orthorhombic IrFePb2O8 (Cmmm, #65) by ML-r2SCAN → electrical resistivity at 300 K 71 μΩ-cm
orthorhombic TaZrSi (Pnma, #62) by ML-r2SCAN → electrical resistivity at 300 K 33 μΩ-cm
GdAu2Si2 (I4/mmm) by ML-PBEsol → electrical resistivity at 300 K 20 μΩ-cm
rhombohedral Ti3Be2N4 (R-3m, #166) by ML-r2SCAN → electrical resistivity at 300 K 28 μΩ-cm